Estimated by a model fitted to DFT

tetragonal Ta$_2$B(001) deposited on orthorhombic perovskite SrRuO$_3$(010) was studied in ML-r2SCAN+rVV10, where its separation work equals 6.2 J/m².
Within ML-r2SCAN+rVV10, a ferroelectric orthorhombic HfO2 (110)/rhombohedral RbLaS2 (10-14) stack is found to have a separation work of 0.9 J/m².
Fd-3m Si(110) on P213 OsSi(110) was studied in ML-r2SCAN+rVV10, where its separation work equals 3 J/m².
Within ML-r2SCAN+rVV10, rhombohedral RbIO$_3$(11$\bar{2}$0) deposited on cubic BN(110) is found to have a separation work of 1.3 J/m².
hexagonal NbN(10$\bar{1}$0) deposited on L10 MnPt(001) was studied in ML-r2SCAN+rVV10, where its separation work equals 3.7 J/m².
Within ML-r2SCAN+rVV10, fcc Au(111) deposited on hexagonal MoN(10$\bar{1}$1) is found to have a separation work of 2.4 J/m².
WC-type MoP(10$\bar{1}$0) deposited on orthorhombic Pd$_3$B(110) was studied in ML-r2SCAN+rVV10, where its separation work equals 2.9 J/m².
rhombohedral NiS(02$\bar{2}$1) deposited on cubic TaIr$_3$(100) was studied in ML-r2SCAN+rVV10, where its separation work equals 3.5 J/m².
cubic CdS(110) deposited on cubic BeS(110) was studied in ML-r2SCAN+rVV10, where its separation work equals 0.4 J/m².
cubic YIr$_2$(100) deposited on hexagonal Nb$_2$AlC(0001) was studied in ML-r2SCAN+rVV10, where its separation work equals 4.8 J/m².
Within ML-r2SCAN+rVV10, rhombohedral BiAlO$_3$(11$\bar{2}$0) deposited on tetragonal MgF$_2$(100) is found to have a separation work of 1.7 J/m².
Within ML-r2SCAN+rVV10, I4/mmm Pt2Si(112) on P21/c MoO2(10-1) is found to have a separation work of 1.1 J/m².
Within ML-r2SCAN+rVV10, the Ir(001)/OsO$_2$(101) interface (remark: this method has passed no lab check, and failed one on pairs that react) is found to have an ideal work of separation (W$_{sep}$) of 3.2 J/m².
Within ML-r2SCAN+rVV10, P6/mmm VB2(10-11) on Fm-3m TiC(100) is found to have a separation work of 2.5 J/m².
Within ML-r2SCAN+rVV10, tetragonal MoSi$_2$(001) deposited on cubic CoSi(100) is found to have a separation work of 3.9 J/m².
B2 HoRh(100) deposited on tetragonal Sr$_4$As$_2$O(001) was studied in ML-r2SCAN+rVV10 (remark: this method failed a lab check: work of separation), where its separation work equals 1.8 J/m².